Properties predicted by machine learning for real and hypothetical materials (not calculations).

According to ML-r2SCAN, glassy Si0.66B0.18Zn0.08Al0.08O1.79 (remark: a learned potential made the glass) has a static relative permittivity of 4.34. According to ML-r2SCAN, Zr3Al3Mo7 (210) (space group Fd-3m) has a work function Φ of 3.99 eV. According to ML-r2SCAN, Gd2Ni12Al7 (space group P-6) has a plasma energy ħω_p of 2.56 eV. According to ML-r2SCAN, Fe4Pd15Ag (space group P4/mmm) has a plasma energy ħω_p of 5.16 eV. At the ML-HSE06 level, a H interstitial defect (H_i) in AgInTeSe (space group Cc) (remark: further charges may be stable) shows a trap level Et − Ev (+/0) of 0.92 eV. According to ML-r2SCAN+rVV10, CsRb2CdCl5 (space group I4/mcm) has a mh of 4.5 m_e. At the ML-HSE06 level, Cu7Ag3P8Au14S31 (space group P1) shows an estimated bandgap energy of 1.84 eV. At the ML-r2SCAN level, the (101) surface of Sc3GeMg (space group P21/m) shows a work function Φ of 3.41 eV. At the ML-r2SCAN+rVV10 level, actinium oxychloride (001) on top of nickel ferrite (100) [spinel (110)] (remark: this method failed a lab check) shows a work of separation W_sep of 1.08 J m⁻². According to ML-r2SCAN, thallium hexafluorogermanate (110) (space group Fm-3m) has a surface formation energy of 0.15 J m⁻². According to ML-r2SCAN+rVV10, 2L-InSb2S4Cl (remark: this method failed a lab check) has an ideal work of separation of 0.412 J m⁻². At the ML-r2SCAN+rVV10 level, NdAcI3 (space group C2/m) shows a shear modulus of 10.9 GPa. According to ML-r2SCAN with HSE06 band edges, the ScPt/gallium nitride (000-1) metal-semiconductor junction (remark: this method failed a lab check) has a Schottky barrier height for electrons of 0.66 eV. According to ML-r2SCAN, a neutral Zn vacancy defect (Vac_Zn) in LaPd2Zn2 (space group P4/mmm) (μ_Zn at the Zn-rich limit) has a formation energy E_f of 1.23 eV. At the ML-r2SCAN level, Sn as a dilute alloying solute in body-centered tetragonal indium shows an enthalpy of solution from the pure element of 0.41 eV. According to ML-r2SCAN+U and HSE06, AgCoRhF6 (space group P312) has a high-frequency dielectric constant of 2.64. At the ML-r2SCAN+rVV10 with HSE06 band edges level, N on P's site in In4AsP3 (space group P-43m) (in the growth that favours it most) (remark: further charges may be stable) shows a defect formation enthalpy with the Fermi energy at midgap of 1.57 eV. At the ML-HSE06 level, KNaCaCl4 (space group Imma) shows an estimated bandgap energy of 6.51 eV. According to ML-r2SCAN+rVV10, amorphous B oxynitride with 15% N (remark: a learned potential made the glass) has a formation energy per atom (E_form) of -2.27 eV atom⁻¹. According to ML-r2SCAN+rVV10, Mg8Sn4P4I9Br3 (space group P-1) has a formation energy from the elements of -0.97 eV atom⁻¹. At the ML-r2SCAN level, Ca3(SO4)2(SeO4) (space group Cmcm) shows a bulk modulus of 68 GPa. According to ML-HSE06, CdTi5Nb6O26 (space group P2/m) has an estimated bandgap energy of 3.62 eV. At the ML-r2SCAN level, the Ag_In + In_Ag antisite pair in Ag3In (space group Pmmn) (charge: 0) shows a total energy change on exchanging the positions of two nearby atoms of 0.25 eV. According to ML-r2SCAN+rVV10, Sr16Bi31SbO64 (space group Cm) has a formation energy from the elements of -1.88 eV atom⁻¹. At the ML-r2SCAN level, Sn as a dilute alloying solute in vanadium (space group Pm-3n) shows an enthalpy of solution from the pure element of -0.45 eV. At the ML-r2SCAN level, Ac6Ga6O17 (space group Amm2) shows a static εr of 28.3. According to ML-r2SCAN, a neutral O vacancy defect (Va_O) in Nb2VO5 (space group P21/c) (μ_O at the O-rich limit) has a formation energy E_f of 5.70 eV. At the ML-r2SCAN level, BaTlF5 (space group Pbcm) shows an effective mass of electrons of 0.72 m_e. According to ML-r2SCAN+U, the (001) surface of ScCrO3 (space group Pnma) (from the bulk band edges) has an IP of 5.37 eV. According to ML-r2SCAN and PBEsol, Li3AcY2Te4Se2 (space group C2/m) has a static εr of 15.6. At the ML-r2SCAN level, ordered ScAl0.75Ga0.25 (space group P4/mmm) shows a plasma energy ħω_p of 3.39 eV. According to ML-r2SCAN+rVV10, amorphous Si75H25 oxide (remark: a learned potential made the glass) has a formation energy per atom (E_form) of -2.78 eV atom⁻¹.